# Neural-network predictions for known or invented materials

interface of In0.1875Ga0.8125As0.6875Sb0.3125 with Al0.75Ga0.25As0.75P0.25 on a (001) GaSb substrate
functional: ML-HSE06 + spin-orbit coupling
remark: this method failed a lab check
CBO (Al0.75Ga0.25As0.75P0.25 relative to In0.1875Ga0.8125As0.6875Sb0.3125): 0.42 eV

trigonal silica (01-11) with a SrTl (100) overlayer
functional: ML-r2SCAN+rVV10
remark: this method failed a lab check
W_sep: 2.14 J/m²

Ce3NiS6 (space group Cmc2_1)
functional: ML-r²SCAN
formation enthalpy: -1.89 eV atom⁻¹

CaC10N2H8Br2 (space group Cmmm)
functional: ML-r2SCAN+rVV10
mh: 1.76 m0

cadmium (0001) on Mo-ended molybdenum monocarbide (0001)
functional: ML-r2SCAN+rVV10
remark: this method failed a lab check
W_sep: 2.54 J/m²

CsInS2 (space group R-3m), Cs_i center
functional: ML-DD-RSH-CAM
remark: further charges may be stable
(+/0) CTL above the VBM: 3.24 eV

Cs2C2O4 (dicesium oxalate) (space group P2_1/c), F_O center
functional: ML-r2SCAN with HSE06 band edges
remark: further charges may be stable
(+/0) CTL above the VBM: 2.70 eV

Mg2TaN3 (space group C2/m), C_N center
functional: ML-r2SCAN with HSE06 band edges
remark: further charges may be stable
(0/-) CTL above the VBM: 0.37 eV

CrFe4Sb8As3O24 (space group Pc)
functional: ML-r2SCAN+U
remark: without LO-TO splitting
highest-frequency Γ mode without LO–TO splitting: 845 cm-1

amorphous Se48Te31Sb12In9
functional: ML-r2SCAN with HSE06's shift
remark: a learned potential made the glass; this method failed a lab check
predicted Tauc band gap: 0.82 eV

Li3Tl5Sb2Pd3F26 (space group I-4)
functional: ML-r2SCAN+U
formation enthalpy: -2.28 eV atom⁻¹

Rb3TmV2O8 (space group P-3m1)
functional: ML-r²SCAN
remark: without LO-TO splitting
highest-frequency Γ mode without LO–TO splitting: 961 cm-1

Gd7LuMo12O48 (space group Cm)
functional: ML-r²SCAN
formation enthalpy: -2.70 eV atom⁻¹

indium (101)/1L tin diselenide
functional: ML-r2SCAN+rVV10
unrelaxed separation energy per unit area: 0.88 J/m²

amorphous Ta0.42Si0.34Y0.24O1.04N0.7
functional: an ML model of a learned potential
mass density (ρ): 5.93 g/cm^3

C19H15ClN2S (space group P-1)
functional: ML-r2SCAN+rVV10
mh: 8.9 m0

MgHgTeS (space group Pc)
functional: ML-r2SCAN and r2SCAN+rVV10
electronic part of the relative permittivity (εel): 6.76

KMgAsO4 (space group Pc)
functional: ML-r²SCAN
bulk modulus K: 38.8 GPa

RhPb–AlGaN2 (000-1) interface
functional: ML-r2SCAN with HSE06 band edges
remark: this method failed a lab check
Schottky barrier to the conduction band: 3.04 eV

TaRh2Ir (space group I-4m2)
functional: ML-r²SCAN
plasma energy ħω_p: 5.62 eV

Y3CuO6 (space group P-1), N_O center
functional: ML-r2SCAN with HSE06 band edges
remark: further charges may be stable
(+/0) CTL above the VBM: 1.27 eV

amorphous Hf59Y32Sr9 oxide
functional: ML-r2SCAN+rVV10
remark: a learned potential made the glass
mass density (ρ): 7.65 g/cm^3

C14H16N2S4 (space group C2/c)
functional: ML-r2SCAN+rVV10
mh: 5.8 m0

VCrP4 (space group P3m1), (10-10) surface plane
functional: ML-BEEF-vdW, on RPBE's structures
E_ads(Cl) from BEEF-vdW: -0.85 eV

Ca3YSe4 (space group Cmmm)
functional: ML-r2SCAN+rVV10
predicted energy gap: 0.00 eV

Tm15As3WS13 (space group P-6m2)
functional: ML-r²SCAN
remark: without LO-TO splitting
highest-frequency Γ mode without LO–TO splitting: 327 cm-1

Rb7Th6F31 (space group R3), (02-21) surface plane
functional: ML-r²SCAN
surface energy γ: 0.43 J/m²

K2ZnO2 (001) (I4/mmm) with a barium oxide (100) overlayer, lattice match 2
functional: ML-r2SCAN+rVV10
remark: this method failed a lab check
W_sep: 0.47 J/m²

amorphous Co68B22Hf10
functional: ML-r²SCAN
remark: a learned potential made the glass
per-atom formation energy: -0.09 eV atom⁻¹

thallium (0001) on rutile-structured germanium dioxide (101)
functional: ML-r2SCAN+rVV10 with HSE06 band edges
Schottky barrier to the conduction band: 0.52 eV

rhodium trifluoride (01-12)/strontium telluride (100) stack
functional: ML-r2SCAN+rVV10 with HSE06 band edges
VBO (RhF3 relative to SrTe): -1.54 eV

LaTb4Y3Ti4N11 (space group R3)
functional: ML-r²SCAN
shear modulus μ: 113 GPa